Properties predicted by machine learning for real and hypothetical materials

ML-HSE06 run on AlCsO₄Ti (Imm2, No. 44) finished: estimated band gap E_g = 6.08 eV
ML-HSE06 run on K₂O₇TeW (P2₁/c, No. 14) finished: estimated band gap E_g = 4.36 eV